Values estimated by a neural network for known or invented materials (not simulated directly)

1. hexagonal La3AgSnSe7 [P6_3, hexagonal]: ML-r2SCAN+rVV10 and r2SCAN largest effective transverse piezoelectric coefficient of a clamped film 0.78 C m⁻²
2. tetragonal Ag3CuIn4Se8 [P-4, tetragonal]: ML-r2SCAN+rVV10 and r2SCAN largest effective transverse piezoelectric coefficient of a clamped film 0.263 C m⁻²
3. hexagonal NaSnAs [P6_3mc, hexagonal]: ML-r2SCAN+rVV10 and r2SCAN largest effective transverse piezoelectric coefficient of a clamped film 0.226 C m⁻²
4. cubic AgSc5S8 [F-43m, cubic]: ML-r²SCAN largest effective transverse piezoelectric coefficient of a clamped film 0.082 C m⁻²
5. trigonal BaMnIrO6 [P312, trigonal]: ML-r2SCAN and HSE06 largest effective transverse piezoelectric coefficient of a clamped film 0.280 C m⁻²
6. triclinic Sr3MgZn2W2S12 [P1, triclinic]: ML-r2SCAN+U and HSE06 largest effective transverse piezoelectric coefficient of a clamped film 0.210 C m⁻²
7. Mg2SiSe4 [I-42m]: ML-r²SCAN largest effective transverse piezoelectric coefficient of a clamped film 0.251 C m⁻²
8. Ac3AgSnSe7 [P63]: ML-r2SCAN+rVV10 and r2SCAN largest effective transverse piezoelectric coefficient of a clamped film 0.72 C m⁻²
9. Zn3MoO6 [R3]: ML-r²SCAN largest effective transverse piezoelectric coefficient of a clamped film 2.15 C m⁻²
10. Sr3YHo2InTe9 [P41]: ML-r2SCAN+rVV10 and r2SCAN largest effective transverse piezoelectric coefficient of a clamped film 0.168 C m⁻²
11. orthorhombic GdLa7O12 [I2_12_12_1, orthorhombic]: ML-r2SCAN and HSE06 largest effective transverse piezoelectric coefficient of a clamped film 0.0265 C m⁻²
12. monoclinic ScAgSeS [P2_1, monoclinic]: ML-r²SCAN largest effective transverse piezoelectric coefficient of a clamped film 0.47 C m⁻²